Estimates, from a fitted model

# ML-estimated hardness [GPa]; ML-estimated volume modulus [gigapascals]; ML-estimated mean atomic volume [Å³]; ML-estimated Young's modulus [GPa]
BaAl1.98Ga0.02Ge2: 3.65 55 23.8 69
YRhCo: 6.0 138 16.60 140
Ca2GdNbO6: 7.1 142 13.21 180
GdAgSn: 2.65 69 23.9 100
Y2.99Nd0.01Ga5O12: 14.9 177 11.57 230
HfAu0.8Al1.2: 7.0 146 17.80 180
Nd0.06Sm0.94N: 12.5 155 16.14 220
Ir5Pb2: 4.58 207 16.65 150